## a-Te0.85Si0.15Ox
ML-r²SCAN results
remark: a learned potential made the glass
DC dielectric constant: 19.2

## amorphous hafnium indium oxynitride (In/(Hf+In) = 0.18, N/(N+O) = 0.49)
ML-r²SCAN results
remark: a learned potential made the glass
DC dielectric constant: 24.4

## a-Zr0.74Ti0.26O2
ML-r²SCAN results
remark: a learned potential made the glass
DC dielectric constant: 25.2

## amorphous zirconium magnesium hafnium oxynitride (Mg/(Zr+Mg+Hf) = 0.31, Hf/(Zr+Mg+Hf) = 0.25, N/(N+O) = 0.37)
ML-r²SCAN results
remark: a learned potential made the glass
DC dielectric constant: 22.5

## amorphous Al31Hf28La27Ti14 oxide
ML-r²SCAN results
remark: a learned potential made the glass
DC dielectric constant: 18.4

## amorphous Ti59Mg26Al15 oxide
ML-r²SCAN results
remark: a learned potential made the glass
DC dielectric constant: 20.5

## amorphous hafnium magnesium zirconium oxynitride (Mg/(Hf+Mg+Zr) = 0.15, Zr/(Hf+Mg+Zr) = 0.06, N/(N+O) = 0.25)
ML-r²SCAN results
remark: a learned potential made the glass
DC dielectric constant: 21.5

## a-Si0.46As0.38Al0.16
ML-r²SCAN results
remark: a learned potential made the glass
DC dielectric constant: 13.6

## a-Sr0.73Nb0.15Zr0.12O1.34
ML-r²SCAN results
remark: a learned potential made the glass
DC dielectric constant: 15.2

## amorphous Si63Ta23Ni14 oxide
ML-r²SCAN results
remark: a learned potential made the glass
DC dielectric constant: 6.43

## a-Si0.66Sn0.3Y0.04O1.98
ML-r²SCAN results
remark: a learned potential made the glass
DC dielectric constant: 6.48

## a-Si0.61Zn0.3Ge0.09O1.7
ML-r²SCAN results
remark: a learned potential made the glass
DC dielectric constant: 5.89

## amorphous Hf61Ti39 oxide
ML-r²SCAN results
remark: a learned potential made the glass
DC dielectric constant: 22.5

## amorphous In79Zn15Sb6 oxide
ML-r²SCAN results
remark: a learned potential made the glass
DC dielectric constant: 15.8

## a-Ge0.33Se0.31As0.21Si0.15
ML-r²SCAN results
remark: a learned potential made the glass
DC dielectric constant: 15.4

## a-Hf0.69Si0.2Sr0.11O1.89
ML-r²SCAN results
remark: a learned potential made the glass
DC dielectric constant: 14.3

## amorphous Hf87La13 oxynitride with 10% N
ML-r²SCAN results
remark: a learned potential made the glass
DC dielectric constant: 21.1

## a-Si0.51In0.4Ta0.09O1.85
ML-r²SCAN results
remark: a learned potential made the glass
DC dielectric constant: 9.0

## a-Al0.58Ga0.25P0.17O1.67
ML-r²SCAN results
remark: a learned potential made the glass
DC dielectric constant: 7.9

## amorphous Mo69Zr16Sc10Ta5 oxide
ML-r²SCAN results
remark: a learned potential made the glass
DC dielectric constant: 13.7

## a-Si0.53P0.27Zr0.2O2.13
ML-r²SCAN results
remark: a learned potential made the glass
DC dielectric constant: 5.79

## a-Lu0.49Ni0.43H0.08 (2.555 g/cm3)
ML-r²SCAN results
remark: a learned potential made the glass
DC dielectric constant: 15.8

## amorphous Si71Sr19La10 oxynitride with 35% N
ML-r²SCAN results
remark: a learned potential made the glass
DC dielectric constant: 9.7

## a-Se0.41Ga0.21Te0.21Sb0.17
ML-r²SCAN results
remark: a learned potential made the glass
DC dielectric constant: 21.2